Predictions of a model fitted to DFT for materials that may not exist

- Ru$_{3}$La/a-SiO$_{2}$ interface: ML-r²SCAN (remark: a learned potential made the glass) unrelaxed work of separation 1.6 J/m²
- LaSr/a-HfSiO$_{4}$ interface, interfacial oxygen 4.5 nm⁻²: ML-r²SCAN (remark: a learned potential made the glass) unrelaxed work of separation 2.6 J/m²
- largely disordered LuY/a-HfSiO$_{4}$ interface, interfacial oxygen 2 nm⁻²: ML-r²SCAN (remark: a learned potential made the glass) unrelaxed work of separation 3.8 J/m²
- crystalline VC on amorphous Al2O3: ML-r²SCAN (remark: a learned potential made the glass) unrelaxed work of separation 0.8 J/m²
- crystalline W$_{3}$ZrC$_{4}$/a-SiO$_{2}$ interface: ML-r²SCAN (remark: a learned potential made the glass) unrelaxed work of separation 0.9 J/m²
- crystalline Ti$_{3}$Mg/a-HfO$_{2}$ interface, interfacial oxygen 4.5 nm⁻²: ML-r²SCAN (remark: a learned potential made the glass) unrelaxed work of separation 3.7 J/m²
- crystalline VW/a-ZrO$_{2}$ interface, interfacial oxygen 7 nm⁻²: ML-r²SCAN (remark: a learned potential made the glass) unrelaxed work of separation 3.2 J/m²
- LuSi/a-Al$_{2}$O$_{3}$ interface: ML-r²SCAN (remark: a learned potential made the glass) unrelaxed work of separation 2.5 J/m²
- TiTa/a-HfO$_{2}$ interface: ML-r²SCAN (remark: a learned potential made the glass) unrelaxed work of separation 3.8 J/m²
- ReZr on amorphous ZrO2: ML-r²SCAN (remark: a learned potential made the glass) unrelaxed work of separation 3.9 J/m²
- Pt$_{3}$W/a-ZrO$_{2}$ interface: ML-r²SCAN (remark: a learned potential made the glass) unrelaxed work of separation 1.9 J/m²
- crystalline Hf3TaN4 on amorphous HfO2: ML-r²SCAN (remark: a learned potential made the glass) unrelaxed work of separation 1.4 J/m²